Estimates, from a fitted model

# ML-estimated band gap E_g [eV]; ML-estimated Debye temperature θ_D [K]
Cs0.1Gd4Ti0.9Se4O4, 0.41 265
Ba2ScTa0.1Nb0.9O6, 3.78 505
Si0.49Sn0.51S2, 3.10 229
Cs4HgSe3.76Te0.24HO0.5, 1.72 114
rhombohedral CoBr0.2Cl1.8 [#166], 3.77 203
Li0.25CdFeAg0.75O3, 1.96 325
KLa0.8Sm1.2CuSe4, 1.64 217
CsK4Sn2PbBr11, 2.42 131
KEr0.2In0.8S2, 3.03 230
NaHfCu3Se4, 2.14 193
Sr2CuWS6, 1.41 245
Cs4Mg(AsSe3)2, 2.04 130
Sr2HfSiO6, 5.90 530
RbCs2GdBr6, 4.76 124
Rb0.15Ag0.85O, 1.04 213
YVTe4, 0.27 178